Surrogate-model predictions

Within ML-predicted r2SCAN+rVV10, Pnnm Pd2B(010) on P-3m1 Co2AlSi2(0001) is found to have a work of interfacial separation of 2.57 J/m^2.
platinum (100) on a Co2MnGe (110) substrate was studied in ML-predicted r2SCAN+rVV10, where its work of interfacial separation equals 4.66 J/m^2.
Within ML-predicted r2SCAN+rVV10, Ba3GeO (010) on a Ge2ON2 (110) substrate is found to have a work of interfacial separation of 2.68 J/m^2.
Within ML-predicted r2SCAN+rVV10, magnesium sulfide (100) on an indium vanadate (001) substrate is found to have a work of interfacial separation of 0.98 J/m^2.